β-PbF2(110) deposited on cubic GaP(110) | ML-r2SCAN+rVV10 (remark: this method failed a lab check) | work of separation 1.00 J/m²
tetragonal TiAl3(112) deposited on cubic TiIr3(100) | ML-r2SCAN+rVV10 (remark: this method failed a lab check) | work of separation 5.99 J/m²
Imma Ca3GeO(110) on Fm-3m Au(111) | ML-r2SCAN+rVV10 (remark: this method failed a lab check) | work of separation 2.19 J/m²
tetragonal Nb3B2(110) deposited on orthorhombic CaCl2(010) | ML-r2SCAN+rVV10 (remark: this method failed a lab check) | work of separation 0.89 J/m²
Fd-3m Si(111) on Imm2 SrSi6N8(100) | ML-r2SCAN+rVV10 (remark: this method failed a lab check) | work of separation 2.66 J/m²
tetragonal K2PdCl4(001) deposited on trigonal SrSb2O6(10-11), coincidence cell 2 | ML-r2SCAN+rVV10 (remark: this method failed a lab check) | work of separation 0.26 J/m²
cubic LiCl(100) deposited on fergusonite GdNbO4(010) | ML-r2SCAN+rVV10 (remark: this method failed a lab check) | work of separation 0.77 J/m²
hexagonal Ru(0001) deposited on sulvanite-type Cu3TaTe4(100) | ML-r2SCAN+rVV10 (remark: this method failed a lab check) | work of separation 1.64 J/m²
brownmillerite Ba2In2O5(100) deposited on tetragonal BaSrTi2O6(110) [perovskite (100)], coincidence cell 2 | ML-r2SCAN+rVV10 (remark: this method failed a lab check) | work of separation 2.02 J/m²
I4/mmm In(101) on P63/mmc MoTe2(0001) | ML-r2SCAN+rVV10 (remark: this method failed a lab check) | work of separation 0.44 J/m²
fcc Al(110) deposited on orthorhombic YSi(010) | ML-r2SCAN+rVV10 (remark: this method failed a lab check) | work of separation 1.91 J/m²
P-4m2 AlInAs2(001) [zincblende (100)] on P3121 Se(10-10) | ML-r2SCAN+rVV10 (remark: this method failed a lab check) | work of separation 0.58 J/m²